These calculated values have been blurred a little, so none is exact.

The approximate r2SCAN prediction for the lowest energy found relative to the nearest pair (charge 0, 4.61 Å apart) of a defect pair of O replacing S and a Mo vacancy defect in molybdenite (molybdenum disulfide) (P6₃/mmc) is 0.38 eV.
Approximate r2SCAN puts the lowest energy found relative to the nearest pair (charge +2, 3.64 Å apart) for a defect pair of F replacing O and Zr replacing Ga in monoclinic gallium oxide at -0.19 eV.
Approximate r2SCAN lowest energy found relative to the nearest pair (charge +2, 3.22 Å apart) for a defect pair of Cl replacing O and Zr replacing Al in α-alumina (R-3c): about -0.22 eV.
Note that the approximate r2SCAN lowest energy found relative to the nearest pair (charge 0, 4.71 Å apart) for a defect pair of C replacing As and Si replacing Al in aluminum arsenide (AlAs) is -0.1 eV.
Question: For Si on In's site next to a vacancy of O in bixbyite In2O3 (Ia-3), what is the lowest energy found relative to the nearest pair (charge +3, 4.34 Å apart) in approximate r2SCAN? Answer: 1.36 eV.
The approximate r2SCAN functional places the lowest energy found relative to the nearest pair (charge +1, 4.67 Å apart) for In on Sn's site next to a vacancy of O in rutile SnO2 (P42/mnm) at about 0.4 eV.
Approximate r2SCAN puts the lowest energy found relative to the nearest pair (charge -2, 4.22 Å apart) for a defect pair of La replacing Hf and N replacing O in hafnium oxide (HfO₂) (Pca2₁) at -0.34 eV.
For a defect pair of Y replacing Zr and an O vacancy defect in monoclinic zirconia (P2₁/c), the lowest energy found relative to the nearest pair (charge +1, 4.31 Å apart) at the approximate r2SCAN level of theory is 0.3 eV.
Approximate r2SCAN | a defect pair of Ca replacing Al and N replacing O in α-alumina (R-3c) | lowest energy found relative to the nearest pair (charge -2, 3.86 Å apart) | about -0.95 eV
Here the lowest energy found relative to the nearest pair (charge +1, 3.49 Å apart) for a defect pair of Ga replacing Ti and an O vacancy defect in rutile titanium dioxide (remark: sensitive to the host's soft mode) is given by approximate r2SCAN as about 0.1 eV.
Going by approximate r2SCAN, the lowest energy found relative to the nearest pair (charge 0, 3.61 Å apart) for a defect pair of B replacing C and vanadium replacing Si in 4H-silicon carbide (P6₃mc) should be 0.5 eV.
If you need the lowest energy found relative to the nearest pair (charge -1, 4.52 Å apart) for a defect pair of a Ga substitutional and a Sn substitutional in silicon (Si), approximate r2SCAN gives about 0.00 eV.
For a defect pair of O replacing As and Zn replacing Ga in gallium arsenide (GaAs), the approximate r2SCAN lowest energy found relative to the nearest pair (charge 0, 4.7 Å apart) is 0.5 eV.
The approximate r2SCAN value of the lowest energy found relative to the nearest pair (charge +3, 4.3 Å apart) for a defect pair of Zr replacing In and an O vacancy defect in bixbyite indium oxide is -0.51 eV.
For the lowest energy found relative to the nearest pair (charge -1, 3.74 Å apart) of a defect pair of B replacing Ga and C replacing N in gallium nitride (GaN), approximate r2SCAN yields 0.3 eV.
